| Formula | Space group | Case | Functional | Remark | Result |
|---|---|---|---|---|---|
| terbium sesquioxide | Ia-3, No. 206 | Zr-for-Tb substitution, in the growth that favours it most | ML-r2SCAN with HSE06 band edges | further charges may be stable | defect formation energy E^f for a mid-gap Fermi level -1.5 eV |
| scheelite-type strontium chromate | - | Te-for-O substitution, in the growth that favours it most | ML-r2SCAN with HSE06 band edges | further charges may be stable | defect formation energy E^f for a mid-gap Fermi level 2.8 eV |
| Tl2CaSe2 | R-3m, No. 166 | Rb-for-Ca substitution | an ML model of the study of a defect (r2SCAN+rVV10, against HSE06's band edges) | further charges may be stable | E_form (mid-gap Fermi level, growth conditions favoring the defect) -0.3 eV |
| As2SeS2 | P21/c, No. 14 | O-for-As substitution, in the growth that favours it most | ML-r2SCAN+rVV10 with HSE06 band edges | further charges may be stable | defect formation energy E^f for a mid-gap Fermi level 1.6 eV |